Estimates, from a fitted model

For each compound: ML-estimated characteristic Debye temperature [kelvin]; ML-estimated highest Raman-active frequency [cm⁻¹]; ML-estimated atomic volume Ω [Å^3]; ML-estimated bulk modulus [GPa]
ClCoSi (No. 62) is 405 500 16.14 68
Eu3ScO is 207 220 27.7 41.4
Y4H5 is 415 980 15.32 69
Hf2Re2Ge2C is 310 530 15.06 219
SbPbCl0.3F0.7O2 is 208 670 17.60 46.4
CeGa2Rh2C is 301 570 15.63 143
ZrGe3 is 407 250 17.95 109
YTiNb is 247 220 22.1 79
BaV2P2 is 379 370 19.75 71
EuIr4P12 is 397 500 16.04 169